1. Ni2PdF8 (space group C2/m): ML-r²SCAN+U hole eff. mass 8.7 m_e
2. C7H13Br3OTe (space group P-1): ML-r²SCAN+rVV10 hole eff. mass 4.1 m_e